Properties predicted by machine learning (not simulated directly)

ML-HSE06 + spin-orbit coupling run on CdS/In0.75Al0.25As0.75Sb0.25 on In0.125Al0.875Sb(001) (remark: this method failed a lab check) finished: band offset VBM(CdS) − VBM(In₀.₇₅Al₀.₂₅As₀.₇₅Sb₀.₂₅) = -1.27 eV
ML-r2SCAN with HSE06 band edges run on IrRhTi₂As₂ [Pm], H in an interstitial position (Hᵢ), at the defect's most favorable μ limit (remark: further charges may be stable) finished: formation energy with the Fermi level at midgap = 1.86 eV